- NbVCSe2 (P6/mmm): ML-r²SCAN bulk resistivity at room temperature 62 uOhm cm
- Ga2S5 (Cc): ML-optB86b-vdW E_form -0.44 eV per atom
- Pb2TmSbO6 (C2/c), 300 K: ML-r²SCAN phonon thermal conductivity of the isotopically pure crystal 1.41 W/m·K
- Sr8Sc4Ga4O19 (Cm), strontium on the gallium site (Sr_Ga): ML-HSE06 (remark: further charges may be stable) (0/−) acceptor level above the valence band 0.90 eV
- NaNbO3/KNb0.25Sb0.75O3 interface (substrate: KTaO3(001)): an ML model of a dielectric-dependent hybrid + spin-orbit coupling (remark: this method failed a lab check) ΔEc (KNb0.25Sb0.75O3 relative to NaNbO3) -0.58 eV
- monolayer SnO on Au(110): ML-r2SCAN+rVV10 with HSE06 band edges (remark: this method failed a lab check) Schottky barrier to the conduction band 1.60 eV
- SrMoO4 (I4_1/a), vacancy-mediated strontium self-diffusion, ion charge: 2, path: the easiest: ML-HSE06 on a learned potential's paths Em 1.84 eV
- Ce12Y6Ta15S2N5 (001) surface (I4/m): ML-r²SCAN work function φ 2.61 eV
- Pb5As4 (01-11) surface (P-3m1): ML-r²SCAN surface energy 0.27 J/m^2
- Nb2AuAl (P4/mmm), (100) surface: ML-r²SCAN work function φ 4.23 eV
- Ba2Si3O8 (P2_1), boron at the silicon position (B_Si), defect formation energy minimized over growth conditions: ML-r2SCAN with HSE06 band edges (remark: further charges may be stable) formation energy for EF in the middle of the band gap 0.69 eV
- Ru3Ir (20-21) surface (P6_3/mmc): ML-r²SCAN surface energy 3.19 J/m^2
- InMo2O7F (P2_12_12): ML-HSE06 estimated band gap 4.20 eV
- Mn3Si3Hg6Pt4 (P31m), (0001) surface: ML-PBEsol work function φ 4.48 eV
- Rb8I5Br3 (R-3m): ML-HSE06 estimated band gap 4.90 eV
- K5H12C2Br6N5 (P4_12_12): ML-r²SCAN mh* 6.7 m_e